Estimated by a model fitted to DFT

## anatase TiO2 in I41/amd, Al on Ti's site next to As on O's site
ML-estimated HSE06 results
remark: shallow levels aren't counted
+4/+2 thermodynamic level (from VBM): 2.5 eV

## alpha-Al2O3 in R-3c, one Cl atom in an interstitial position directly beside Li at a site normally held by Al
estimated HSE06 results
remark: shallow levels aren't counted
transition level above valence band (+3/+2): 0.26 eV

## HfZrO4 in Pc, Cd_Hf-Fe_i complex, an ordered alloy
ML-HSE06 results
remark: shallow levels aren't counted
energy of the -2/-4 transition above the valence band top: 5.41 eV

## cubic BN, Sn_B-Sn_B pair
estimated HSE06 results
remark: shallow levels aren't counted
ε(0/-1) referenced to the valence band edge: 5.44 eV

## monoclinic ZrO2 in P21/c, vacant O site and one S atom in place of a host O atom on neighbouring sites
estimated HSE06 results
remark: shallow levels aren't counted
+1/0 thermodynamic level (from VBM): 4.34 eV

## diamond cubic Si in Fd-3m, interstitial C immediately neighbouring a single Cl atom replacing Si
estimated HSE06 results
remark: shallow levels aren't counted
location of ε(+1/0) above the valence band edge: 1 eV

## zinc-blende GaP, Na_Ga-V_Ga complex
surrogate HSE06 results
remark: shallow levels aren't counted
thermodynamic -4/-5 level above the valence band: 2.19 eV

## hafnon, HfSiO4, vacancy on the Si site beside a Ga_Hf substitution
ML-predicted HSE06 results
remark: shallow levels aren't counted
thermodynamic charge transition level (0/-1) from the valence band: 1.28 eV

## monoclinic HfO2, Re on Hf's site next to W on Hf's site
ML-estimated HSE06 results
remark: shallow levels aren't counted
+3/+2 charge-state transition energy above the VBM: 2.59 eV

## monoclinic Ga2O3, Zn_Ga-Cr_i pair
ML-predicted HSE06 results
remark: shallow levels aren't counted
ε(+2/+1) referenced to the valence band edge: 1.86 eV

## 2H-MoS2 in P63/mmc, nearest-neighbour pair of interstitial K and substitutional Ti on the Mo site
surrogate HSE06 results
remark: shallow levels aren't counted
transition level above valence band (0/-1): 0.25 eV

## rhombohedral LaAlO3 in R-3c, W occupying one Al site and a single K atom replacing Al side by side
ML-estimated HSE06 results
remark: shallow levels aren't counted
location of ε(-1/-2) above the valence band edge: 4.78 eV

## diamond, nearest-neighbor pair of a nitrogen interstitial and a carbon interstitial
estimated HSE06 results
remark: shallow levels aren't counted
location of ε(0/-1) above the valence band edge: 3.65 eV

## α-quartz GeO2 in P3121, one Al atom in place of a host Ge atom next to interstitial Mn
surrogate HSE06 results
remark: shallow levels aren't counted
energy of the +2/+1 transition above the valence band top: 0.29 eV

## wurtzite AlN in P63mc, one Cl atom in place of a host N atom immediately neighbouring the C_i defect
ML-estimated HSE06 results
remark: shallow levels aren't counted
(+6/+4) level measured from the valence band maximum: 0.16 eV

## zinc-blende GaAs, Te on As's site next to Ti on Ga's site
ML-estimated HSE06 results
remark: shallow levels aren't counted
ε(+2/+1) − E_V: 0.21 eV

## zinc-blende SiC, Bi_Si-P_Si pair
estimated HSE06 results
remark: shallow levels aren't counted
energy of the +2/0 transition above the valence band top: 2.12 eV

## CuAu-I ordered InGaAs2, nearest-neighbour pair of P on the Ga sublattice and one Y atom in place of a host In atom, an ordered alloy
ML-estimated HSE06 results
remark: shallow levels aren't counted
transition level above valence band (+1/0): 0.49 eV

## germanium, Br_Ge-Li_i complex
ML-HSE06 results
remark: shallow levels aren't counted
transition level above valence band (+1/0): 0.55 eV

## α-quartz SiO2, Y atom occupying a Si site beside B on the Si site
estimated HSE06 results
remark: shallow levels aren't counted
transition level above valence band (0/-1): 2.24 eV

## rock-salt MgO, Sc on Mg's site next to interstitial Cu
ML-predicted HSE06 results
remark: shallow levels aren't counted
+2/0 thermodynamic level (from VBM): 5.13 eV

## bixbyite Y2O3, substitutional As on the Y sublattice next to a C_O substitution
ML-estimated HSE06 results
remark: shallow levels aren't counted
ε(-1/-2) referenced to the valence band edge: 4.12 eV

## zinc-blende SiGe, C-on-Si substitution immediately neighbouring a single Mg atom replacing Si, an ordered alloy
ML-HSE06 results
remark: shallow levels aren't counted
0/-1 charge-state transition energy above the VBM: 0.16 eV

## crystalline InGaZnO4, with Ga and Zn ordered in rows, Ge on Zn's site next to interstitial F
estimated HSE06 results
remark: shallow levels aren't counted
thermodynamic charge transition level (+2/+1) from the valence band: 0.1 eV

## bulk 2H-WS2, complex of a single Sb atom replacing W and an interstitial Ni atom at nearest-neighbour separation
ML-predicted HSE06 results
remark: shallow levels aren't counted
position of the 0/-1 level above the VBM: 1.11 eV

## fluorite CeO2, first-neighbour pair formed by the C_O substitutional defect and the Al-on-Ce substitution
ML-estimated HSE06 results
remark: shallow levels aren't counted
ε(+5/+3) above the valence band maximum: 1.89 eV

## wurtzite GaN, nearest-neighbor pair of Sc replacing a Ga atom and substitutional P on the Ga sublattice
ML-HSE06 results
remark: shallow levels aren't counted
energy of the +2/0 transition above the valence band top: 2.9 eV

## wurtzite BeO, Ga on Be's site next to interstitial O
surrogate HSE06 results
remark: shallow levels aren't counted
location of ε(-3/-5) above the valence band edge: 9.49 eV